Surrogate-model predictions

With ML-r2SCAN+rVV10, we obtain for rhombohedral PtTe(0001) covered by hexagonal Zr₅Si₃(0001) an interfacial work of separation of 2.08 J/m².
With ML-r2SCAN+rVV10, we obtain for tetragonal NbPd₃(101) covered by tetragonal Ti₅Te₄(110) an interfacial work of separation of 2.2 J/m².
With ML-r2SCAN+rVV10, we obtain for tetragonal TaNi₂(001) covered by cubic YSe(100) an interfacial work of separation of 2.14 J/m².
With ML-r2SCAN+rVV10, we obtain for tetragonal CoPt(001) covered by cubic ScSe(100) an interfacial work of separation of 2.6 J/m².
With ML-r2SCAN+rVV10, we obtain for Pa-3 PdSb2(111) on Pm-3m VIr3(111) an interfacial work of separation of 2.89 J/m².
With ML-r2SCAN+rVV10, we obtain for Fm-3m Al(110) on Cmcm NbB(010) an interfacial work of separation of 3.76 J/m².
Calculations on orthorhombic BiTaO₄(110) covered by hexagonal NbGe₂(10-10) with ML-r2SCAN+rVV10 (remark: this method failed a lab check: work of separation) yield an interfacial work of separation of 1.85 J/m².
Calculations on Sc(0001) on top of ZrN(001) with ML-r2SCAN+rVV10 (remark: this method has passed no lab check, and failed one on pairs that react) yield an interfacial work of separation of 2.67 J/m².
Calculations on tetragonal AgAlSe₂(101) covered by trigonal Zr₅Te₆(10-11) with ML-r2SCAN+rVV10 (remark: this method failed a lab check: work of separation) yield an interfacial work of separation of 0.54 J/m².
Calculations on tetragonal ZrAl₃(001) covered by hexagonal Zr₅Al₃C(10-10) with ML-r2SCAN+rVV10 yield an interfacial work of separation of 3.3 J/m².
With ML-r2SCAN+rVV10, we obtain for cubic LiTl(110) covered by cubic RuAl(110) an interfacial work of separation of 2.4 J/m².
Calculations on cubic AlAs(110) covered by cubic Ir₂P(100) with ML-r2SCAN+rVV10 (remark: this method failed a lab check: work of separation) yield an interfacial work of separation of 3.45 J/m².
With ML-r2SCAN+rVV10, we obtain for orthorhombic BaB₂Se₆(001) covered by cubic ScSb(100) (remark: this method failed a lab check: work of separation) an interfacial work of separation of 0.28 J/m².
With ML-r2SCAN+rVV10, we obtain for P63/mmc La(0001) on Pm-3m TbHg(110) an interfacial work of separation of 2.1 J/m².
With ML-r2SCAN+rVV10, we obtain for orthorhombic YFeO₃(110) covered by hexagonal BaAl₂O₄(0001) an interfacial work of separation of 2.28 J/m².
With ML-r2SCAN+rVV10, we obtain for rhombohedral UO₂F₂(0001) covered by cubic V(100) (remark: this method failed a lab check: work of separation) an interfacial work of separation of 1.9 J/m².